Surrogate-model predictions (not simulated directly)

Task: estimate the ML-r2SCAN+rVV10 result for Cd2MgSe5 [Cmcm].
Answer: magnetic moment 0.00 μB per atom